Estimates from a network trained on simulations for possibly hypothetical materials (not calculations):

| Crystal | Space group | Theory | Remark | Predicted hydrostatic deformation potential of the gap (dE_g/dlnV) [eV] |
|---|---|---|---|---|
| PdMoSeS3 | P3m1 | ML-r²SCAN+rVV10 | - | 1.61 |
| PtMgHf(PO4)2 | P-1 | ML-r²SCAN+U | - | 0.05 |
| Sr8TeAs2SN2 | P312 | ML-r²SCAN+rVV10 | - | 0.31 |
| InMoYO6 | P4_2nm | ML-r2SCAN meta-GGA | - | -1.67 |
| Hf6In4Se16S5 | P6_3 | ML-r²SCAN+rVV10 | - | 1.27 |
| germanium ditelluride (GeTe2) | I-42d | ML-r²SCAN+rVV10 | - | 5.17 |
| Na10H14ClMnN5O5 | P-1 | ML-r²SCAN+rVV10 | - | -1.68 |
| ordered PtSe0.5S1.5 | C2/m | ML-r²SCAN+rVV10 | - | 4.31 |
| Dy11Y3Co2O24 | P3 | ML-r2SCAN meta-GGA | 4f levels left out | -0.20 |
| Ba2VOF6 | Cc | ML-r²SCAN+U | - | 0.69 |
| Al2Ge3Te3 | R-3 | ML-r2SCAN meta-GGA | - | 1.44 |
| Ca2YRuO4F2 | P2_12_12_1 | ML-r2SCAN meta-GGA | - | 0.45 |
| Ag2AuZnF6 | C2/m | ML-r2SCAN meta-GGA | - | 0.90 |
| Zr2PS10 | P2_12_12 | ML-r²SCAN+rVV10 | - | 0.78 |
| SrCaMgZnS4 | Pc | ML-r²SCAN+rVV10 | - | 0.27 |
| NaMnPaS4 | Imma | ML-r²SCAN+rVV10 | - | 2.05 |
| Ca4GeSi | R-3m | ML-r2SCAN meta-GGA | - | 1.25 |
| Zn2C | Fm-3m | ML-r2SCAN meta-GGA | - | -0.72 |
| GaBiBr2O2 | Pnma | ML-r²SCAN+rVV10 | - | 0.02 |
| LiHoSe2 | P2_1/c | ML-r2SCAN meta-GGA | 4f levels left out | 2.82 |
| LaCrTeO6 | P-31c | ML-r²SCAN+U | - | -2.70 |
| Sr(NH3)2I2 | C2/m | ML-r²SCAN+rVV10 | - | -1.48 |
| CaO2 | C2/c | ML-r2SCAN meta-GGA | - | -2.15 |
| Mn2GaCr3S8 | R-3m | ML-r2SCAN meta-GGA | - | 1.69 |